Rough figures, taken from calculations and perturbed at random

According to approximate HSE06, W replacing a Hf atom beside Mg at a Hf site in HfZrO4 (space group Pc) (an ordered alloy) has a complex binding energy for total charge 0 of 0.61 eV.